A fitted model's guesses for materials that may not exist (not calculations)

ML-HSEsol run on Li4CaTeSe3 (Aea2, no. 41) finished: formation energy from the elements = -1.3 eV/atom